crystal, space group, case, method, remark, result
TiIr3/boron phosphide (110), -, -, ML-DFT (r2SCAN), -, specific interface energy γi 1.4 J/m2
In4HgP4S, No. 160, "H at an interstitial site, in the growth regime where the defect forms most readily", ML-r2SCAN+rVV10 with HSE06 band edges, further charges may be stable, E_form (EF at midgap) 1.0 eV